Surrogate-model predictions

- P63/mmc ScTe(10-13) on R-3m RbYS2(0001): surrogate r2SCAN+rVV10 (remark: this method failed a lab check: work of separation) work of separation 0.21 J/m²
- Cu (001)/ZnWO4 (010) interface: surrogate r2SCAN+rVV10 (remark: this method failed a lab check: a work of adhesion's change between two substrates) work of separation 0.92 J/m²
- body-centered tetragonal In (110)/monoclinic HfZrO4 (001) [ferroelectric hafnia (100)] stack: surrogate r2SCAN+rVV10 (remark: this method failed a lab check: work of separation) work of separation 0.54 J/m²
- cubic CsCl (110)/tetragonal Ba2HfS4 (001) stack: surrogate r2SCAN+rVV10 work of separation 0.31 J/m²
- rutile IrO2 (100)/orthorhombic RuSb2 (110) stack: surrogate r2SCAN+rVV10 (remark: this method failed a lab check: work of separation) work of separation 2.6 J/m²
- L10 NbIr (100)/AlB2-type YSi2 (11-20) stack: surrogate r2SCAN+rVV10 work of separation 3.67 J/m²
- tetragonal ZrSiS (001)/rhombohedral BaGeF6 (11-20) stack: surrogate r2SCAN+rVV10 (remark: this method failed a lab check: work of separation) work of separation 0.38 J/m²
- P63/mmc Lu(0001) on Pm-3m Na3OCl(110): surrogate r2SCAN+rVV10 (remark: this method failed a lab check: work of separation) work of separation 1.23 J/m²
- tetragonal LuVO4 (100)/cubic Tl2PtCl6 (111) stack: surrogate r2SCAN+rVV10 work of separation 0.46 J/m²
- cubic MgPd (111)/hexagonal MoSe2 (0001) stack: surrogate r2SCAN+rVV10 (remark: this method failed a lab check: work of separation) work of separation 1.01 J/m²
- Pb (001)/YVO4 (110) interface: surrogate r2SCAN+rVV10 (remark: this method failed a lab check: a work of adhesion's change between two substrates) work of separation 0.4 J/m²
- P-6m2 TaN(10-10) on Fm-3m Pb(110): surrogate r2SCAN+rVV10 work of separation 0.95 J/m²
- monoclinic Ir4Si5 (001)/α-Al (111) stack: surrogate r2SCAN+rVV10 work of separation 2.75 J/m²
- cubic NiAl (110)/orthorhombic SnS (100) stack: surrogate r2SCAN+rVV10 (remark: this method failed a lab check: work of separation) work of separation 0.86 J/m²
- I4/mmm NbGa3(101) on R-3m Ge4As2Te7(0001): surrogate r2SCAN+rVV10 (remark: this method failed a lab check: work of separation) work of separation 1.18 J/m²
- tetragonal Sn (110)/tetragonal CuInSe2 (110) stack: surrogate r2SCAN+rVV10 (remark: this method failed a lab check: work of separation) work of separation 0.67 J/m²